35La2O3–57.1HfO2–7.9B2O3 glass (mol%) by ML-r2SCAN with HSE06's shift (remark: a learned potential made the glass; this method failed a lab check) → estimated Tauc-plot optical bandgap 5.47 eV